Rough figures, taken from calculations and perturbed at random

formula, space group, case, theory, remark, result
monoclinic HfO2, -, nearest-neighbor Si_Hf–Ta_Hf pair, approximate HSE06, -, "association energy (Si_Hf^{0} + Ta_Hf^{0} → (Si_Hf–Ta_Hf)^{0}, isolated defects minus complex) 0.4 eV"
diamond cubic Si, -, nearest-neighbor Ga_Si–H_i pair, approximate HSE06, -, "association energy (neutral pair from neutral constituents, isolated defects minus complex) 2.23 eV"
tetragonal rutile SnO2, -, nearest-neighbor Sb_Sn–Ta_Sn pair, approximate HSE06, -, "association energy (EF at the CBM, isolated defects minus complex) -0.36 eV"
monoclinic ZrO2, P21/c, Mg on Zr's site next to Mg on Zr's site, approximate HSE06, -, "association energy (Mg_Zr^{2-} + Mg_Zr^{2-} → (Mg_Zr–Mg_Zr)^{4-}, isolated defects minus complex) -0.45 eV"
monoclinic InGaZnO4, P2/m, "nearest-neighbor Ga_Zn–Mg_Zn pair, ordered arrangement of the alloy atoms", approximate HSE06, -, "association energy (Ga_Zn^{+} + Mg_Zn^{0} → (Ga_Zn–Mg_Zn)^{+}, isolated defects minus complex) 0.58 eV"
alpha-quartz SiO2, P3221, nearest-neighbor Al_Si–Sn_Si pair, approximate HSE06, -, "association energy (Al_Si^{+} + Sn_Si^{0} → (Al_Si–Sn_Si)^{+}, isolated defects minus complex) 0.14 eV"
ZB GaAs, -, nearest-neighbor B_Ga–Ga_As pair, approximate HSE06, B_Ga–Ga_As can rearrange into a lower defect, "association energy (B_Ga^{0} + Ga_As^{-} → (B_Ga–Ga_As)^{-}, isolated defects minus complex) 0.47 eV"
3C-SiC, -, nearest-neighbor B_C–P_Si pair, approximate HSE06, -, "association energy (B_C^{0} + P_Si^{+} → (B_C–P_Si)^{+}, isolated defects minus complex) 0.66 eV"
tetragonal HfSiO4, I41/amd, nearest-neighbor Al_Si–V_O pair, approximate HSE06, -, "association energy (EF at midgap, isolated defects minus complex) 0.67 eV"
cubic Y2O3, -, nearest-neighbor Zr_Y–Zr_Y pair, approximate HSE06, -, "association energy (neutral pair from neutral constituents, isolated defects minus complex) 0.24 eV"
CuAu-I ordered In0.5Ga0.5As, P-4m2, "nearest-neighbor Si_In–Sn_In pair, ordered arrangement of the alloy atoms", approximate HSE06, -, "association energy (neutral pair from neutral constituents, isolated defects minus complex) -0.73 eV"
hexagonal BN, -, nearest-neighbor B_N–H_i pair, approximate HSE06, -, "association energy (EF at midgap, isolated defects minus complex) 2.05 eV"
hexagonal GaN, -, nearest-neighbor Ca_Ga–F_i pair, approximate HSE06, Ca_Ga–F_i can rearrange into a lower defect; F_i can rearrange into a lower defect, "association energy (Ca_Ga^{-} + F_i^{0} → (Ca_Ga–F_i)^{-}, isolated defects minus complex) 1.03 eV"
monoclinic Ga2O3, -, nearest-neighbor F_O–Hf_Ga pair, approximate HSE06, -, "association energy (Fermi level at the host's own trapped hole's level, isolated defects minus complex) -0.39 eV"
rhombohedral LaAlO3, -, nearest-neighbor Si_Al–Sr_La pair, approximate HSE06, -, "association energy (EF at the VBM, isolated defects minus complex) -0.56 eV"
HfZrO4, Pc, "Ta on Hf's site next to interstitial O, an ordered alloy", approximate HSE06, -, "association energy (Ta_Hf^{+} + O_i^{2-} → (Ta_Hf–O_i)^{-}, isolated defects minus complex) 0.19 eV"